According to ML-r2SCAN+rVV10, ordered Ba0.5Sr0.5Hf0.5Zr0.5S3 [P21] has a shear modulus of 37.0 GPa.

According to ML-r2SCAN+rVV10, KBa7Sb3Te3 [R3] has a shear modulus of 16.3 GPa.

According to ML-r²SCAN, NpP2IO8 [P-1] has a shear modulus of 24.3 GPa.

According to ML-r²SCAN, TiCo2Ni6 [C2/m] has a shear modulus of 91 GPa.

At the ML-r²SCAN level, LiCaB10 [Cmmm] shows a shear modulus of 116 GPa.

At the ML-r2SCAN+rVV10 level, Ba9Mg3Be3Tl3Co [Cmcm] shows a shear modulus of 11.2 GPa.

At the ML-r²SCAN level, Y2MoAl3 [R-3m] shows a shear modulus of 65 GPa.

According to ML-r²SCAN, Tb3CoNiP7 [C2/c] has a shear modulus of 69 GPa.